| Formula | Functional | Valence offset (film less substrate) [eV] |
|---|---|---|
| orthorhombic SrCaSi (100) grown on tetragonal CuInS2 (110) | ML-r2SCAN+rVV10 with HSE06 band edges | 0.6 |
| cubic CaS (100) grown on orthorhombic SrZnO2 (001), fit 3 | ML-r2SCAN+rVV10 with HSE06 band edges | 0.9 |
| Fd-3m C(100) on P-43m Cu3VS4(100) | ML-r2SCAN+rVV10 with HSE06 band edges | -0.5 |
| tetragonal SnO2 (100) grown on tetragonal BiOF (001) | ML-r2SCAN+rVV10 with HSE06 band edges | -0.2 |
| tetragonal TeO2 (110) grown on cubic ZnGa2O4 (111), fit 3 | ML-r2SCAN+rVV10 with HSE06 band edges | 0.3 |
| P-3m1 CaMg2Sb2(0001) on I41/amd NbBO4(110), fit 2 | ML-r2SCAN+rVV10 with HSE06 band edges | 4.1 |
| trigonal MgBr2 (0001) grown on cubic Li2AgSb (100), fit 3 | ML-r2SCAN+rVV10 with HSE06 band edges | -5.5 |
| cubic GaP (110) grown on hexagonal PbI2 (0001) [4H polytype] | ML-r2SCAN+rVV10 with HSE06 band edges | 0.9 |
| monoclinic ZrO2 (111) grown on tetragonal SnO2 (100) | ML-r2SCAN+rVV10 with HSE06 band edges | 0.4 |
| trigonal La2O2Se (0001) grown on tetragonal CdAs2 (100) | ML-r2SCAN+rVV10 with HSE06 band edges | -0.9 |
| monoclinic AlNbO4 (001) grown on tetragonal CuGaSe2 (110), fit 2 | ML-r2SCAN+rVV10 with HSE06 band edges | -3.4 |
| chalcopyrite MgGeP2 (001) grown on ε-ZnO2H2 (001) | ML-r2SCAN+rVV10 with HSE06 band edges | 2.8 |